These calculated values have been blurred a little, so none is exact.

The table lists the approximate r2SCAN+rVV10 work of separation for Zr$_{2}$InN (0001) deposited on calcium telluride (100) (remark: this method failed a lab check: work of separation) as about 1.26 J/m^2.
System: LuPd (100) deposited on CaTa$_{4}$O$_{11}$ (11$\bar{2}$2) (remark: this method failed a lab check: work of separation); functional: approximate r2SCAN+rVV10; work of separation: 2.34 J/m^2.
In this work, the work of separation for Ru(0001) on AlF3(01−12) (rhombohedral trifluoride structure) (remark: this method failed a lab check: a work of adhesion's change between two substrates) at the approximate r2SCAN+rVV10 level is about 0.58 J/m^2.
With exchange and correlation described by approximate r2SCAN+rVV10, the work of separation for titanium nitride (001) in contact with Nb-terminated Nb$_{2}$AlC (0001) is 2.83 J/m^2.
At the approximate r2SCAN+rVV10 level, the work of separation for lead (100) deposited on hexagonal boron nitride (0001) (remark: this method failed a lab check: work of separation) is about 0.7 J/m^2.
For gadolinium vanadate (100) deposited on indium antimonide (110), the approximate r2SCAN+rVV10 work of separation is 0.9 J/m^2.
This section concerns osmium (0001) in contact with niobium monoxide (110), whose work of separation in approximate r2SCAN+rVV10 is about 3.99 J/m^2.
Note on monoclinic alumina (100) deposited on barium orthotitanate (010): work of separation with approximate r2SCAN+rVV10 is about 0.8 J/m^2.
The predicted work of separation for thorium mononitride (100) deposited on copper niobium selenide (100) (remark: this method failed a lab check: work of separation), using approximate r2SCAN+rVV10, is 1.35 J/m^2.
At the approximate r2SCAN+rVV10 level, the work of separation for trigonal lanthanum oxide (0001) deposited on silicon (111) is 1.11 J/m^2.
With exchange and correlation described by approximate r2SCAN+rVV10, the work of separation for Ba$_{3}$W$_{2}$O$_{9}$ (11$\bar{2}$3) deposited on silicon carbide (110) [F$\bar{4}$3m] is about 1.70 J/m^2.
In this work, the work of separation for Sc$_{3}$InN (111) deposited on Ta$_{4}$AlC$_{3}$ (0001) at the approximate r2SCAN+rVV10 level is 4.36 J/m^2.
The approximate r2SCAN+rVV10 number for the work of separation of P63/mcm Nb5N6(10-10) on Fd-3m Si(100) (remark: this method failed a lab check: work of separation) is 2.56 J/m^2.
Here the work of separation for osmium (0001) in contact with dinickel boride (112) is given by approximate r2SCAN+rVV10 as 4.73 J/m^2.
Result for hafnium ditelluride (0001) deposited on tin dioxide (110) (remark: this method failed a lab check: work of separation), approximate r2SCAN+rVV10 level, work of separation: 0.4 J/m^2.
